Values estimated by a neural network.

ML-HSE06 run on orthorhombic CdHoCsTe3 [Cmcm, orthorhombic], Mg replacing Ho (remark: further charges may be stable; 4f levels left out) finished: (0/-) level relative to the valence band maximum = 0.25 eV
ML-r²SCAN run on CaTi2HgF12 [P-1] finished: shear elastic modulus = 11.3 GPa
ML-r²SCAN+U and HSE06 run on cubic PtNi3O8 [P4332, cubic] finished: static dielectric constant ε0 = 10.5
ML-r²SCAN+rVV10 run on Na2TiSi3O9 [P63/m] finished: electron effective mass = 7.2 m_e
ML-r²SCAN+rVV10 with HSE06 band edges run on Cmcm Al2TiO5(010) on P63/mmc WSe2(0001) finished: valence band offset Ev(film) − Ev(substrate) = -3.93 eV
ML-r²SCAN+rVV10 run on rhombohedral TlBTe2 [R3, rhombohedral] finished: shear elastic modulus = 8.7 GPa
ML-r²SCAN+rVV10 run on CsYZnTe3 [Cmcm] finished: lattice contribution to the thermal conductivity at 300 K (directional average, single isotope per element, r2SCAN + BTE) = 1.18 W m⁻¹ K⁻¹
ML-r²SCAN+rVV10 run on CsHg5Cl11 bilayer (remark: this method failed a lab check) finished: separation work = 0.375 J m-2
ML-r²SCAN with HSE06 band edges run on ScAs3WN8 [R-3c], N vacancy (remark: further charges may be stable) finished: (0/-) level relative to the valence band maximum = 1.87 eV
ML-r²SCAN+rVV10 run on amorphous As–Te–S (8 at.% As, 14 at.% Te and 78 at.% S) (remark: a learned potential made the glass) finished: formation energy per atom (E_form) = 0.10 eV/atom
ML-r²SCAN, from the Fermi surface run on hexagonal Sc2Mo [P6222, hexagonal] finished: average plasma frequency = 2.10 eV
ML-r²SCAN run on (0001)-oriented trigonal Sn4Ni5Fe3 surface [P-3m1, trigonal] finished: E_surf = 0.85 J m-2
ML-r²SCAN+rVV10 run on rhombohedral lithium nitrate [R-3, rhombohedral] finished: mh = 5.7 m_e
ML-r²SCAN run on Ti2Ni9Si [R-3m] finished: estimated band-gap energy = 0.00 eV
ML-r²SCAN with hybrid band edges run on amorphous Hf0.9Be0.1O1.9 on top of GaN (remark: a learned potential made the glass; this method failed a lab check) finished: conduction-band offset ΔEc (insulator minus the semiconductor) = 1.93 eV
ML-r²SCAN run on rhombohedral caesium tetraiodocadmate [R-3, rhombohedral] finished: static dielectric constant ε0 = 6.7